compound & space group & system & method & remark & result \\
\hline
rhombohedral Au2Sb3Zn3(01-12) & R3m, rhombohedral & - & ML-r²SCAN+rVV10 & - & surface energy 0.62 J m-2 \\
ZrO2 (111) (Fm-3m) on a LaBr3 (10-11) (P6_3/m) substrate & - & - & ML-r²SCAN+rVV10 & this method failed a lab check & work of separation 0.49 J m-2 \\
orthorhombic Al3Mg6S12Se5TiY3 & Pbcm, orthorhombic & substitutional Hf on the Y site (Hf_Y) & ML-DD-RSH-CAM & further charges may be stable & charge-state transition level (1+/0) referenced to the VBM 1.82 eV \\
monoclinic GaNa3P5 & P2_1/c, monoclinic & Ga vacancy defect (Vac_Ga) & ML-hybrid DFT (HSE06) & further charges may be stable & charge-state transition level (0/1-) referenced to the VBM 0.75 eV \\
1L MoSi2N4/Ga (010) interface & - & - & ML-r²SCAN+rVV10 & - & unrelaxed work of separation W_sep 0.25 J m-2 \\
amorphous SiO2/HfO2 with an oxide layer of 75% Ho and 25% Ta & - & - & ML-DFT (r2SCAN) & a learned potential made the glass; this method failed a lab check; the HfO2 is largely crystalline & V_t shift -0.235 V \\
amorphous GeSbS (atomic ratio Ge:Sb:S = 14:20:66) & - & - & ML-r²SCAN with HSE06's shift & a learned potential made the glass; this method failed a lab check & estimated Tauc gap 2.08 eV \\
cubic AsPPt(100) & P2_13, cubic & - & an ML model of the study of adsorption in HSE06+D4 (starting from r²SCAN's structures) & - & O adsorption energy (HSE06+D4) 0.52 eV \\